These calculated values have been blurred a little, so none is exact

Within approximate HSE06, the Ti_Hf-H_i complex in polar orthorhombic HfO2 is found to have a transition level above valence band (-2/-3) of 5.76 eV.